Surrogate-model predictions

Formula & Symmetry & Case & Method & Remark & Result \\
\hline
diamond cubic Si & Fd-3m & Ag_Si-C_Si pair & surrogate HSE06 & - & pair binding energy for a Fermi level at mid-gap 0.77 eV \\
GaN & P63mc & Ti migration by the interstitial mechanism, wurtzite, charge +4 & ML-r2SCAN & - & migration enthalpy 1.66 eV \\
4H-SiC & P63mc & interstitial Be next to interstitial N & ML-predicted HSE06 & shallow levels aren't counted & transition level above valence band (+2/+1) 0.2 eV \\
zinc-blende GaAs & F-43m & Cl_As-H_i pair & ML-HSE06 & - & binding energy with the Fermi level at the conduction band's bottom 0.91 eV \\
TaN & P-6m2 & Ta-site F with an adjacent Ta vacancy, WC-type & ML-estimated r2SCAN & - & diffusion barrier 3.61 eV \\
tetragonal SnO & - & K_Sn-Mg_Sn pair & ML-estimated HSE06 & - & energy released by the reaction K_Sn(-1) + Mg_Sn(0) + h⁺ → K_Sn–Mg_Sn(0) 0.41 eV \\
α-Al2O3 & - & Be on Al's site next to interstitial H & ML-HSE06 & shallow levels aren't counted & ε(+1/0) referenced to the valence band edge 0.63 eV \\
2H-WSe2 & - & complex of the F interstitial and Ge at a site normally held by W at nearest-neighbour separation & ML-predicted HSE06 & - & binding energy of the pair in charge state -3 -0.76 eV \\
wurtzite BeO & - & Cl atom at an interstitial site beside Zr substituting for Be & estimated HSE06 & - & binding energy (positive if they attract) (Fermi level at the valence band's top) -1.64 eV \\
alpha-quartz SiO2 & P3221 & Si_O substitutional defect as a nearest neighbour of Zn at a site normally held by Si & ML-predicted HSE06 & - & charge-conserving binding energy for Si_O(+2) + Zn_Si(-1) → Si_O–Zn_Si(+1) 7.13 eV \\
hexagonal boron nitride & - & complex of N-site As and a vanadium interstitial & ML-estimated HSE & - & binding energy (positive = bound) for neutral defects 1.64 eV \\
bixbyite In2O3 & - & nearest-neighbour configuration of substitutional Ta on the In site and Sn on the In sublattice & estimated HSE06 & - & binding energy in the neutral charge state -0.63 eV \\
orthorhombic Si2N2O & - & one F atom in place of a host O atom with a single As atom replacing Si as its nearest neighbour & estimated HSE06 & - & pair binding energy for a Fermi level at the valence band's top -0.88 eV \\
hexagonal La2O3 & P-3m1 & vacancy of O next to interstitial vanadium (V, which isn't a vacancy) & ML-estimated hybrid DFT (HSE06) & shallow levels aren't counted & (+3/+4) transition level below the conduction band 2.48 eV \\
HfSiO4 & I41/amd & migration of interstitial Sc, zircon-type, charge +1 & estimated HSE06 & - & activation energy for migration 0.33 eV \\
monoclinic HfO2 & P21/c & Ta_Hf substitution paired with an extra, interstitial lithium atom & ML-estimated HSE06 & shallow levels aren't counted & +2/+1 level relative to the VBM 4.24 eV \\
Ge & Fd-3m & -2 state of Si_Ge bound to a nearest-neighbour Ge vacancy, diamond-cubic & ML-predicted r2SCAN & - & energy barrier for diffusion (excluding formation) 1.14 eV \\
wurtzite AlN & - & interstitial hydrogen next to a N_i interstitial & ML-estimated HSE06 & shallow levels aren't counted & ε(+2/+1) above the valence band maximum 0.83 eV \\
zinc-blende CdTe & - & substitutional Sc on the Cd sublattice beside a Mo atom occupying a Cd site & surrogate HSE06 & shallow levels aren't counted & +2/+1 level, VBM-referenced 0.49 eV \\
rhombohedral LaAlO3 & R-3c & one P atom in place of a host La atom directly beside the Si-on-Al substitution & surrogate HSE06 & - & Fermi-level-dependent binding energy at mid-gap 0.12 eV \\
zinc-blende GaSb & F-43m & Ga vacancy beside As on the Sb site & ML-predicted HSE06 & - & binding energy (positive if they attract) (Fermi level at mid-gap) 0.2 eV \\
cubic InP & F-43m & Cu interstitial beside Ga replacing a P atom & surrogate HSE06 & - & binding energy associated with Ga_P(+1) + Cu_i(+1) → Ga_P–Cu_i(+2) 0.07 eV \\
rutile (TiO2) & - & nearest-neighbor pair of zinc on the titanium site and sulfur on the oxygen site & ML-estimated HSE06 & - & complex binding energy for total charge +7 1.3 eV \\
diamond & - & Be_C-Cr_C complex & estimated HSE06 & - & binding energy for all-neutral constituents 5.9 eV \\
2H-MoS2 & - & interstitial K directly beside interstitial Fe & surrogate HSE06 & - & association energy for Fe_i(+2) + K_i(+1) → Fe_i–K_i(+3) -0.61 eV \\
SnO2 & - & interstitially diffusing N, q = -1, rutile & estimated HSE06 & - & long-range migration barrier 1.59 eV \\
HfZrO4 & Pc & nearest-neighbor pair of substitutional Ti on the Zr sublattice and substitutional C on the Hf sublattice, an ordered alloy & ML-estimated HSE06 & - & binding energy of the pair in charge state +1 0.52 eV \\
monoclinic ZrO2 & - & substitutional silver on the zirconium sublattice next to a N_O substitution & surrogate HSE06 & shallow levels aren't counted & ε(+4/+3) measured down from the conduction band edge 4.33 eV \\
fluorite CaF2 & - & Pd_i in the 0 charge state & ML-predicted r2SCAN & - & hopping barrier for long-range diffusion 0.8 eV \\
monoclinic gallia & - & In dopant on a Ga site complexed with the vanadium interstitial & ML-estimated HSE06 & shallow levels aren't counted & transition level above valence band (+2/+1) 3.14 eV \\
InGaZnO4 & P2/m & substitutional K on the Zn sublattice paired with Ti on the In site, an ordered alloy & estimated HSE06 & - & binding energy of the neutral pair 2.86 eV \\
beta-Si3N4 & P63/m & Al on Si's site next to K on Si's site & ML-HSE06 & - & binding energy (positive if they attract) (Al_Si(-1) + K_Si(-1) → Al_Si–K_Si(-2)) -0.01 eV \\